As₂Ru₃ (110) (P4mm) | ML-r²SCAN+rVV10 | γ_surf 1.7 J/m^2
Au₃Nb on amorphous Al₂O₃ | ML-DFT-r2SCAN (remark: a learned potential made the glass; this method failed a lab check) | effective work function of the metal on the dielectric 4.7 eV
HfPt₃/N-terminated diamond(110) | ML-DFT-r2SCAN | interface energy 5.1 J/m^2
Bi2SeO2 (Immm), Bi migration by the vacancy mechanism, charge: 3, path: the easiest | ML-HSE06 on a learned potential's paths | diffusion energy barrier 1.2 eV
K2CdPb (Cmcm), (010) surface | ML-r²SCAN+rVV10 | γ_surf 0.3 J/m^2
Cu₂Lu₈Rh (C2/m) | ML-DFT-r2SCAN | plasma frequency 2.1 eV
Fe₃Mn (101) (P4/mmm) | ML-DFT-r2SCAN | γ_surf 2.3 J/m^2
InAs0.5Sb0.5/CdSe0.875Te0.125 on GaSb(001) | ML-HSE06+SOC (remark: this method failed a lab check) | conduction band lineup (second layer measured from the first layer) 0.1 eV
CuZn(110)/single-layer ZrNCl junction | ML-r²SCAN+rVV10 with HSE06 band edges (remark: this method failed a lab check) | Schottky barrier height for electrons 0.3 eV
silver sulphite (P2₁/c), fluorine incorporated on the oxygen sublattice, in the growth that favours it most | ML-r²SCAN with HSE06 band edges (remark: further charges may be stable) | formation energy with the Fermi level at midgap 1.2 eV
Cu₂O₃₀Pt₃Ta₁₀ (P4₂/nnm) | ML-DFT-HSE06 | ε_∞ 5.5
IrZr on amorphous Al2O3 with 4.5 O/nm² between them | ML-DFT-r2SCAN (remark: a learned potential made the glass) | work of separation W_sep without relaxation 3.1 J/m^2